Learned estimates of DFT results for materials that may not exist (not calculations).

Calculations on the Ho-Rh-In compound HoRhIn$_{5}$ in P4/mmm, no. 123 with ML-DFT (r2SCAN) yield an electrical resistivity at 300 K of 13.6 μΩ·cm. With ML-DFT (r2SCAN), we obtain for TbNiGa in P-62m an electrical resistivity at 300 K of 53 μΩ·cm. With ML-DFT (r2SCAN), we obtain for the V-Ga-Nb compound VGaNb$_{2}$ in Fm$\bar{3}$m, no. 225 an electrical resistivity at 300 K of 53 μΩ·cm. With ML-DFT (PBEsol), we obtain for Ta2TiBe3NbPt5 in Cmmm an electrical resistivity at 300 K of 17.0 μΩ·cm.